Estimated by a model fitted to DFT

Within ML-predicted r2SCAN+rVV10, the SnF3(110) [Fm-3m]/BaTiO3(210) [P4mm] interface is found to have a work of separation W_sep of 1.16 J/m^2. Within ML-predicted r2SCAN+rVV10, the CsS(011) [Immm]/ZnS(110) [F-43m] interface is found to have a work of separation W_sep of 0.25 J/m^2.